| Formula | Space group | Functional | B<sub>0</sub> [GPa] |
|---|---|---|---|
| triclinic NaScSn<sub>2</sub>F<sub>8</sub> | P-1 | ML-r²SCAN+rVV10 | 32.9 |
| monoclinic GaBi<sub>2</sub> | C2/m | ML-r²SCAN+rVV10 | 40.1 |
| triclinic SrAc<sub>5</sub>BiS<sub>7</sub> | P1 | ML-r2SCAN | 58 |
| tetragonal YTiIr<sub>2</sub>Al | I-4m2 | ML-r2SCAN | 155 |
| orthorhombic PtHg<sub>2</sub>Bi | Pmn2<sub>1</sub> | ML-r2SCAN | 69 |
| triclinic P<sub>2</sub>N<sub>7</sub>H<sub>12</sub>Br | P-1 | ML-r²SCAN+rVV10 | 20.9 |
| rhombohedral InHfPTe | R3m | ML-r2SCAN | 43.0 |
| hexagonal KCd(SiO<sub>3</sub>)F | P-6c2 | ML-r2SCAN | 78 |
| Y5Sc4Al4 | C2/m | ML-r2SCAN | 58 |
| triclinic BiN<sub>3</sub>Se<sub>4</sub>Cl<sub>4</sub> | P-1 | ML-r²SCAN+rVV10 | 15.3 |
| SrZnVO4 | C2221 | ML-r²SCAN+U | 117 |
| tetragonal Ni<sub>2</sub>RhP | I-4 | ML-r²SCAN+rVV10 | 230 |
| orthorhombic VPd<sub>4</sub>Zn | Pmmm | ML-r2SCAN | 169 |
| trigonal In<sub>4</sub>Cu<sub>4</sub>SiSb<sub>4</sub> | P3m1 | ML-r2SCAN | 62 |
| monoclinic BaCaMg<sub>2</sub>Pt<sub>4</sub>O<sub>12</sub> | P2<sub>1</sub>/c | ML-r2SCAN | 120 |
| CoSc2GeO6 | R-3m | ML-r²SCAN+U | 188 |